Approximate values from a learned model (not calculations).

| Formula | Theory | Remark | Work of separation W_sep [J/m2] |
|---|---|---|---|
| two-layer P₂S₃ | ML-r²SCAN+rVV10 | this method failed a lab check | 0.231 |
| two-layer GeS | ML-r²SCAN+rVV10 | this method failed a lab check | 0.461 |
| two-layer Nb₂PdS₆ | ML-r²SCAN+rVV10 | this method failed a lab check | 0.350 |
| two-layer Pt₂RuS₆ | ML-r²SCAN+rVV10 | this method failed a lab check | 0.363 |
| two-layer HfNBr | ML-r²SCAN+rVV10 | this method failed a lab check | 0.254 |
| two-layer (IO)₂SO₄ | ML-r²SCAN+rVV10 | this method failed a lab check | 0.266 |
| bilayer VI2 | ML-r²SCAN+rVV10 | this method failed a lab check | 0.206 |
| two-layer NbOsS₄ | ML-r²SCAN+rVV10 | this method failed a lab check | 0.370 |
| bilayer MgGa2S4 | ML-r²SCAN+rVV10 | this method failed a lab check | 0.253 |
| two-layer SnBi₂S₄ | ML-r²SCAN+rVV10 | this method failed a lab check | 0.280 |
| two-layer RbSiSeO₃F₃ | ML-r²SCAN+rVV10 | this method failed a lab check | 0.250 |
| two-layer Nb₂PtSe₆ | ML-r²SCAN+rVV10 | this method failed a lab check | 0.354 |
| bilayer TaTe4I | ML-r²SCAN+rVV10 | this method failed a lab check | 0.289 |
| two-layer CaPSe₃ | ML-r²SCAN+rVV10 | this method failed a lab check | 0.215 |
| two-layer InTe | ML-r²SCAN+rVV10 | this method failed a lab check | 0.229 |
| bilayer Ta2S | ML-r²SCAN+rVV10 | this method failed a lab check | 0.622 |